Properties predicted by machine learning for materials that may not exist

Calculations on the interface of Cd0.3125Mg0.6875S0.8125Se0.1875 with Al0.1875Ga0.8125As0.75P0.25, (001) orientation, at the in-plane lattice constant of GaAs with ML-HSE06+SOC (remark: this method failed a lab check) yield a hole barrier from the first layer into the second of -1.74 eV.

With ML-DFT (r2SCAN), we obtain for the (110) surface of KTl2F3 (space group Immm) (from the bulk band edges) an ionization energy of 5.22 eV.

Calculations on amorphous Y66Hf34 oxide with ML-r2SCAN with HSE06's shift (remark: a learned potential made the glass; this method failed a lab check) yield an estimated Tauc gap of 5.43 eV.

Calculations on a film of Pnma CaTiO3(010) on Pmc2_1 InGaN2(010) [wurtzite (10-10)] with ML-r2SCAN+rVV10 with HSE06 band edges yield a valence offset (film less substrate) of -1.42 eV.